The following values are all machine-learning estimates of the named functional's results, rather than calculations or measurements. Some random noise has been added.

Q: What is the ML-estimated HSE06 cumulative binding energy for a single Sn3ZnV defect in diamond-cubic germanium (remark: all defects neutral)? A: about 2.6 eV.
If ML-estimated HSE06 is used for Ga on Si's site next to La on Si's site in zinc-blende SiGe (F-43m, an ordered alloy), the resulting complex binding energy (neutral defects, energy cost of separating the pair) is 0.9 eV.
ML-estimated HSE06 predicts the binding energy for neutral pair from neutral constituents (isolated defects minus complex) for S on O's site next to interstitial Fe in Cu2O (Pn-3m) to be 0.0 eV.
The ML-estimated HSE06 binding energy for neutral defects (positive = bound) for carbon on the oxygen site next to hafnium on the zirconium site in monoclinic zirconia is -0.2 eV.
With the ML-estimated HSE06 functional, the association energy for neutral pair from neutral constituents (energy cost of separating the pair) for Sr on Ge's site next to interstitial Sc in zinc-blende SiGe (F-43m, an ordered alloy) works out to 2.6 eV.
[ML-estimated HSE06] The binding energy (positive if they attract) (between neutral defects) for a complex of palladium on a lattice site and niobium in an interstitial position in α-Ge is about 1.9 eV.
For interstitial zinc neighboring a missing nitrogen atom in Si<sub>2</sub>N<sub>2</sub>O (#36), ML-estimated HSE06 gives the E<sub>b</sub> (neutral pair from neutral constituents, > 0 is attractive) as about 3.62 eV.
